Machine-learning estimates, not calculations

[ML-estimated HSE06] monoclinic HfO2, one Mg atom in place of a host Hf atom in the first coordination shell of a single As atom replacing Hf (remark: shallow levels aren't counted): transition level above valence band (-1/-3) = 3.69 eV